Approximate values: calculated results with some random noise added.

Approximate r2SCAN with HSE06 band edges puts the Φ_Bp for the ZrB2/β-Ga2O3(001) contact (remark: this method failed its lab check) at 3.72 eV.
The Φ_Bp that approximate r2SCAN+rVV10 with HSE06 band edges assigns to orthorhombic BaTiO3(100) with a NiB(010) overlayer (remark: this method failed a lab check: a barrier's change between two metals on one substrate) is about 3.3 eV.
Here the Φ_Bp for the VSi2/Si(110) contact, with Sr segregation (remark: this method failed its lab check) is given by approximate r2SCAN with HSE06 band edges as 0.84 eV.
For the MoSi2/Si(001) contact, with Be segregation (remark: this method failed its lab check), the Φ_Bp at the approximate r2SCAN with HSE06 band edges level of theory is 0.55 eV.
Method: approximate r2SCAN with HSE06 band edges; property: Φ_Bp; structure: the Sr/CdTe(001) contact (remark: this method failed a lab check: a barrier's change between two contacts on one III–V crystal; this method failed a lab check: a barrier's change between two nitrides or other such compounds on Si or Ge); value: about 1.8 eV.
With approximate r2SCAN with HSE06 band edges, the Φ_Bp for the Ni3B/AlGaSb2(110) contact (remark: this method failed its lab check) is about 0.45 eV.
System: Sn2S3(001) with a TaN(10-11) (P-6m2) overlayer (remark: this method failed a lab check: a barrier's change between two metals on one substrate); functional: approximate r2SCAN+rVV10 with HSE06 band edges; Φ_Bp: 0.3 eV.
Note on Pm-3m FeNi3(110) on Cmcm CaPtO3(110) (remark: this method failed a lab check: a barrier's change between two metals on one substrate): Φ_Bp with approximate r2SCAN+rVV10 with HSE06 band edges is about 0.9 eV.
